| compound | space group | case | theory | remark | transition level above valence band (0/-1) [eV] |
|---|---|---|---|---|---|
| Ga2SbP | P-4m2 | interstitial Sb | ML-HSE06 hybrid DFT | further charges may be stable | 0.57 |
| CuAlAt4 | I-4 | Sc on Cu's site | ML-r²SCAN with HSE06 band edges | further charges may be stable | 2.25 |
| LuYO2(O2) | Cm | N on O's site | ML-HSE06 hybrid DFT | further charges may be stable | 2.67 |
| Mg2InAsN4 | Pmn21, No. 31 | nitrogen-on-indium antisite (N_{In}) | ML-HSE06 hybrid DFT | further charges may be stable | 2.35 |
| Ba2SrTeO6 | R-3, No. 148 | potassium-on-barium substitution (K_{Ba}) | ML-DD-RSH-CAM | further charges may be stable | 1.87 |
| TlLuP2S6 | P21, No. 4 | iodine-on-sulfur substitution (I_{S}) | ML-HSE06 hybrid DFT | further charges may be stable | 1.85 |
| LiAuF4 | C2/c, No. 15 | oxygen-on-fluorine substitution (O_{F}) | ML-r²SCAN with HSE06 band edges | further charges may be stable | 3.71 |
| NiP2O6 | Pmna, No. 53 | fluorine-on-oxygen substitution (F_{O}) | ML-DD-RSH-CAM | further charges may be stable | 6.26 |
| C18H6F6N2S4 | P21/c, No. 14 | vacancy on the nitrogen sublattice (V_{N}) | ML-DD-RSH-CAM | further charges may be stable | 2.94 |
| β-CaB4O7 | - | gallium-on-calcium substitution (Ga_{Ca}) | ML-DD-RSH-CAM | further charges may be stable | 6.02 |
| La2O2(SO4) | C2/c, No. 15 | arsenic-on-oxygen substitution (As_{O}) | ML-HSE06 hybrid DFT | further charges may be stable | 3.28 |
| Zn2OS | I-42d, No. 122 | lithium-on-zinc substitution (Li_{Zn}) | ML-r²SCAN with HSE06 band edges | further charges may be stable | 0.55 |
| Cs9Rb3Na6Bi4I2 | P31m, No. 157 | sulfur-on-sodium substitution (S_{Na}) | ML-DD-RSH-CAM | further charges may be stable | 0.79 |
| BaSi(PO4)2 | C2/m, No. 12 | niobium-on-silicon substitution (Nb_{Si}) | ML-r²SCAN with HSE06 band edges | further charges may be stable | 5.24 |
| RbAgSe4 | P212121, No. 19 | nitrogen-on-selenium substitution (N_{Se}) | ML-r²SCAN+rVV10 with HSE06 band edges | further charges may be stable | 1.14 |
| KCaGdSi2O7 | P21/c, No. 14 | aluminum-on-silicon substitution (Al_{Si}) | ML-DD-RSH-CAM | further charges may be stable | 2.54 |
| Sc4Cu6Hg3Ge3Se12S6 | Fmm2, No. 42 | vacancy on the selenium sublattice (V_{Se}) | ML-HSE06 hybrid DFT | further charges may be stable | 1.25 |
| Cu2ZnSnS4 | I-4, No. 82 | arsenic-on-sulfur substitution (As_{S}) | ML-r²SCAN with HSE06 band edges | further charges may be stable | 0.64 |
| PrOS | Cmce, No. 64 | arsenic-on-praseodymium substitution (As_{Pr}) | ML-HSE06 hybrid DFT | further charges may be stable; 4f levels left out | 1.46 |
| Ba2SrAs4 | Fdd2, No. 43 | tin-on-arsenic substitution (Sn_{As}) | ML-r²SCAN+rVV10 with HSE06 band edges | further charges may be stable | 0.73 |
| C10H18N2O7 | Pc, No. 7 | vacancy on the oxygen sublattice (V_{O}) | ML-HSE06 hybrid DFT | further charges may be stable | 5.65 |
| Li2RuNbO6 | R-3 | O vacancy | ML-r²SCAN with HSE06 band edges | further charges may be stable | 1.95 |
| Hf2TeSe6 | C2/m, No. 12 | niobium-on-hafnium substitution (Nb_{Hf}) | ML-HSE06 hybrid DFT | further charges may be stable | 0.96 |
| Nb2Ni3S8 | Pbam, No. 55 | vacancy on the niobium sublattice (V_{Nb}) | ML-r²SCAN with HSE06 band edges | further charges may be stable | 0.74 |